# Neural-network predictions for materials that may not exist (not simulated directly)

Crystal  Space group  Functional  Density of electronic states at εF [per eV per atom]
TiMn8Nb7Zn42Cr  P4/mmm  ML-r2SCAN meta-GGA  0.33
V16Ga2Co3Pd6Au3  Amm2, #38  ML-r2SCAN meta-GGA  0.7